Q: What does ML-r²SCAN give for ThGe₃ (Pm-3m)?
A: The reflectance (λ = 650 nm) is 67.2 %.